Rough figures, taken from calculations and perturbed at random

C-type Y2O3, nearest-neighbor pair of a hydrogen interstitial and aluminum substituting for yttrium; approximate HSE06; fixed-charge binding energy (q = +1) 1 eV
wurtzite ZnO, Li_Zn-S_O pair; approximate HSE06 (remark: Li_Zn–S_O(+3) has rearranged away from the named sites; Li_Zn–S_O(+3) may not be converged; a level of Li_Zn(0) may be missing; Li_Zn probably holds its hole too weakly here; the host may rearrange around S_O(+2)); association energy for Li_Zn(0) + S_O(+2) + h⁺ → Li_Zn–S_O(+3) 2.98 eV
alpha-quartz GeO2 in P3121, Hf_Ge-N_O complex; approximate HSE06 (remark: the host may rearrange around Hf_Ge–N_O(+2); the host may rearrange around N_O(+2)); defect-pair binding energy for Hf_Ge(0) + N_O(+2) → Hf_Ge–N_O(+2) 1.21 eV
Hf0.5Zr0.5O2 in hafnia's polar orthorhombic form, with Hf and Zr in alternate (001) planes, N on O's site next to Sr on Hf's site; approximate HSE06; binding energy (positive if they attract) (N_O(+3) + Sr_Hf(-2) → N_O–Sr_Hf(+1)) 1.33 eV